Task: estimate the ML-r2SCAN result for Ag2La8Ni3 (space group Cmmm, orthorhombic).
Answer: interband imaginary permittivity ε″ at 0.75 eV 56

Q: What does ML-r2SCAN+rVV10 give for TiN(001) bonded to MoSi-terminated Mo3Si(001) (remark: this method failed a lab check)?
A: The angle of contact is 71 deg.